Estimates for ideal, clean interfaces

When CoAl(110) deposited on rock salt-structured CaO(001) is calculated with ML-r²SCAN+rVV10 (remark: this method failed a lab check: a work of adhesion's change between two substrates), the work of separation is 0.89 J/m².

When β-Co(111) on top of rhombohedral Sb2Te2Se(0001) is calculated with ML-r²SCAN+rVV10 (remark: this method failed a lab check: work of separation), the work of separation is 1.14 J/m².